- MgMoS4 (P-6m2): ML-r²SCAN+rVV10 c-axis electron effective mass 2.42 m_e
- SrBi3Ge3Sb5O24 (Cmc21): ML-DFT (r2SCAN) elastic modulus 182 GPa